Learned estimates of DFT results for known or invented materials:

| Formula | Symmetry | Case | Theory | Remark | Result |
|---|---|---|---|---|---|
| VCr2Fe | F-43m | (100) surface | an ML model of the study of adsorption in HSE06 (starting from r²SCAN's structures) | - | HSE06 adsorption energy of H -0.87 eV |
| amorphous Hf$_{25}$Zr$_{11.8}$O$_{42.3}$N$_{20.9}$ | - | - | ML-r²SCAN+rVV10 | a learned potential made the glass | per-atom formation energy -3.01 eV per atom |
| AlAs/ZnS$_{1-x}$Se$_x$ (x = 0.625) (substrate: GaSb(001)) | - | - | ML-HSE06 with spin–orbit coupling | this method failed a lab check | E$_v$(AlAs) - E$_v$(ZnS$_{0.375}$Se$_{0.625}$) 0.45 eV |
| strontium copper tantalum oxide Sr$_3$CuTa$_2$O$_9$ | C2/m | (10$\bar{1}$) surface plane | ML-r²SCAN+U+rVV10 | - | ionisation energy 5.68 eV |
| SiCl$_4$O$_{12}$ bilayer | - | - | ML-r²SCAN+rVV10 | this method failed a lab check | W$_{sep}$ 0.211 J m⁻² |
| Ba4Sr4Pb2Se3S3 | I4mm | - | ML-r²SCAN+rVV10, quasi-harmonic to first order | - | r2SCAN-calculated average linear thermal expansivity at room temperature 14.0 ppm/°C |
| scandium silver selenide ScAg$_5$Se$_4$ | Immm | - | ML-r²SCAN | - | m$_h$* 0.40 m₀ |
| Sc$_3$CoC$_4$/Si(001) Schottky junction | - | - | ML-r²SCAN with HSE06 band edges | this method failed a lab check | Schottky barrier to the conduction band 0.23 eV |
| Li2Mg3GeB3As3S6 | P-1 | - | ML-r²SCAN | - | ε$_{inf}$ 5.53 |
| hafnium beryllium tin telluride Hf$_2$BeSn$_4$Te$_4$ | P2$_1$/c | - | ML-r²SCAN+rVV10 | - | rigidity modulus 31.6 GPa |
| NpTe (neptunium monotelluride) | P6$_3$/mmc | - | ML-PBEsol with spin–orbit coupling | - | ρ(300 K) 48 μΩ cm |
| InAs/AlAs$_{1-x}$Sb$_x$ (x = 0.5625) (substrate: AlP$_{0.375}$Sb$_{0.625}$(001)) | - | - | ML-HSE06 with spin–orbit coupling | this method failed a lab check | E$_c$(AlAs$_{0.4375}$Sb$_{0.5625}$) - E$_c$(InAs) 1.09 eV |
| C$_{22}$H$_{28}$F$_2$O$_9$ | C2 | - | ML-r²SCAN+rVV10 | - | enthalpy of formation -0.40 eV per atom |
| TaMn$_2$Co$_6$SnIr$_{13}$ | P$\bar{4}$m2 | - | ML-r²SCAN | - | bulk modulus 267 GPa |
| Tl(0001) bonded to ZnTiO$_3$(10$\bar{1}$4) (ilmenite type) | - | - | ML-r²SCAN+rVV10 with HSE06 band edges | - | Schottky barrier to the conduction band 0.88 eV |
| Mg-Cd-Ni compound MgCd$_2$Ni$_2$ | C2/m | - | ML-r²SCAN | - | predicted band gap 0.00 eV |
| Co$_3$Pb$_2$S$_2$ bilayer | - | - | ML-r²SCAN+rVV10 | this method failed a lab check | W$_{sep}$ 0.438 J m⁻² |
| barium nickel germanide BaNi$_3$Ge$_2$ | P6$_3$/mmc | - | ML-r²SCAN | - | Drude plasma frequency 4.57 eV |
| IrPd8 | I4/mmm | neutral Pd vacancy, Pd-rich | ML-r²SCAN | - | E$_f$ 1.09 eV |
| cubic magnesium bismuth gold nitride (Mg6Bi2AuN) | Fm-3m | (110) facet, from the bulk band edges | ML-HSE | - | ionisation energy 3.79 eV |
| cadmium iron tantalum oxide Cd$_2$FeTa$_2$O$_8$ | P2 | - | ML-r²SCAN+U and HSE06 | - | static dielectric constant κ 18.8 |
| Ag2HgPbSe4 | I-42m | - | ML-r²SCAN | - | mean linear CTE at room temperature 5.8 ppm/°C |
| ordered CuIn$_{0.5}$Al$_{0.5}$Te$_2$ | I$\bar{4}$2m | Al$_{\mathrm{In}}$, under the most favorable growth conditions for the defect | ML-r²SCAN with HSE06 band edges | further charges may be stable | defect formation enthalpy with the Fermi energy at midgap -0.01 eV |
| rubidium lithium plutonium fluoride Rb$_3$Li$_2$PuF$_9$ | P$\bar{3}$m1 | - | ML-HSE | - | predicted band gap 3.69 eV |
| Pd-Ni compound Pd$_5$Ni$_7$ | C2/m | (001) surface plane | ML-RPBE | - | DFT-RPBE CO adsorption energy -1.32 eV |
| LaAlO$_3$/PbTiO$_3$ (substrate: CaTiO$_3$(001)) | - | - | an ML model of a dielectric-dependent hybrid with spin–orbit coupling | this method failed a lab check | E$_v$(LaAlO$_3$) - E$_v$(PbTiO$_3$) -1.37 eV |
| a-SiO$_2$/a-HfO$_2$ heterostructure with a ternary oxide interlayer of 75 cation% Y and 25 cation% Po | - | - | ML-r²SCAN | a learned potential made the glass; this method failed a lab check; the HfO2 is largely crystalline | threshold voltage shift ΔV$_{th}$ -0.684 V |
| Au(110)/MgMoN$_2$(10$\bar{1}$2) | - | - | ML-r²SCAN+rVV10 | this method failed a lab check | ideal work of separation 2.14 J m⁻² |
| ordered Si$_{0.875}$Ge$_{0.125}$ | P2$_1$/m | - | ML-r²SCAN | - | rigidity modulus 65 GPa |
| calcium nickel iridium antimonide Ca$_2$NiIrSb$_2$ | Pm | - | ML-r²SCAN | - | enthalpy of formation -0.72 eV per atom |
| strontium indium germanide SrIn$_4$Ge$_2$ | Cmmm | - | ML-GGA-PBEsol | - | ρ(300 K) 28.1 μΩ cm |
| cadmium aluminum sulfide Cd$_3$Al$_9$S$_{16}$ | Pm | - | ML-r²SCAN+U | - | rigidity modulus 20.6 GPa |